Estimates, from a fitted model

Columns: ML-estimated melting temperature T_m [K]; ML-estimated thermal conductivity κ [W/(m K)]; ML-estimated bulk modulus [GPa]
YIn2 is 1500 16.1 63
Tb2CuO4 is 2000 6.3 147
RbAsS6 is 640 1.04 13.1
V1.13Se0.94Te1.06 is 1300 2.04 42.4
GePd3 is 1400 3.82 176
ReO4 is 420 3.54 15.8
C19H15NI6Se4 is 540 1.98 9.6
GeF3 is 480 2.12 24.2
KSrBr3 is 920 0.88 18.3
Te4Ru is 1100 3.94 53
Cs3Tl2F9 is 830 1.04 22.4
InCo3 is 1300 19.3 144
Ge2Rh is 1300 15.2 151
Cr3Pb2Se2 is 1200 2.04 55
LiCd is 790 91 36.6
Cs3H3SiFeO6 is 880 0.93 34.3